Surrogate-model predictions for materials that may not exist (not first-principles results)

* RaSrTi2S6 (space group P4/mmm): ML-HSE06 with spin-orbit coupling where it matters, over all directions conduction-band effective mass 0.31 m_e
* Li2SnS2 (space group P-3m1): ML-r2SCAN, without spin-orbit coupling, over all directions conduction-band effective mass 0.34 m_e
* Zn3CoFe8O16 (space group P-4m2, no. 115): ML-r2SCAN+U conduction-band effective mass 1.94 m_e
* Ra2As2O7 (space group C2/c, no. 15), carriers: electrons: ML-HSE06 with spin-orbit coupling where it matters, over all directions conduction-band effective mass 0.44 m_e
* Ba8Ti3Si9O32 (space group P-1): ML-DFT-r2SCAN conduction-band effective mass 26.3 m_e
* B10H12CoNO7P (space group P-1, no. 2): ML-r2SCAN+rVV10 conduction-band effective mass 26.4 m_e
* SbAsH2S3O3 (space group P2_1/c, no. 14): ML-r2SCAN+rVV10 conduction-band effective mass 1.47 m_e
* Ca3Tl2P4 (space group C2/c, no. 15): ML-DFT-r2SCAN conduction-band effective mass 0.46 m_e
* antimony(III) oxyfluoride (space group P-43m, no. 215): ML-DFT-r2SCAN conduction-band effective mass 0.87 m_e
* Al2Te2Se (space group Cc, no. 9): ML-r2SCAN+rVV10 conduction-band effective mass 0.39 m_e
* NaMnOs(NiO4)3 (space group Cc, no. 9): ML-r2SCAN+U conduction-band effective mass 3.7 m_e
* NdGa2B3O9 (space group P-1, no. 2): ML-DFT-r2SCAN conduction-band effective mass 0.58 m_e
* Ag5Te2Se3O10F5 (space group P-1): ML-r2SCAN+rVV10 conduction-band effective mass 1.88 m_e
* YAg7Al6O14 (space group R-3): ML-DFT-r2SCAN conduction-band effective mass 0.56 m_e
* TaBiO4 (space group Cm): ML-DFT-r2SCAN conduction-band effective mass 0.83 m_e
* lithium thiogallate (space group Pca2_1, no. 29): ML-r2SCAN+rVV10 conduction-band effective mass 0.46 m_e